Approximate values from a learned model:

formula  space group  system  theory  remark  (+/0) thermodynamic transition level above the valence band edge [eV]
orthorhombic TlAlSiO4  Pnma  F_O center  ML-r2SCAN with HSE06 band edges  further charges may be stable  3.96